Estimates from a network trained on simulations for possibly hypothetical materials (not first-principles results):

When U2Ca3Na6O12 (Pmna) is calculated with ML-DFT-r2SCAN, the estimated minimum direct band gap is 2.12 eV.

When Zn2Np2Li4C3S16 (R3m) is calculated with ML-r2SCAN+rVV10, the estimated minimum direct band gap is 0.99 eV.

We ran ML-DFT-HSE06 on La2TeO6 (Cmce) and found that its estimated minimum direct band gap is 4.60 eV.

We ran ML-DFT-HSE06 on Ca2K2Ge2O7 (P-31m) and found that its estimated minimum direct band gap is 5.59 eV.

We ran ML-DFT-r2SCAN on Mo4Nd2LiRbO16 (C2/c) (remark: 4f levels left out) and found that its estimated minimum direct band gap is 3.87 eV.

We ran ML-DFT-HSE06 on WZrHf2K2O10 (C2/c) and found that its estimated minimum direct band gap is 4.40 eV.

When Ga2FeNiSO9 (C2/c) is calculated with ML-r2SCAN+U, the estimated minimum direct band gap is 0.74 eV.

When Mo2YNaO8 (I-4) is calculated with ML-DFT-HSE06, the estimated minimum direct band gap is 4.68 eV.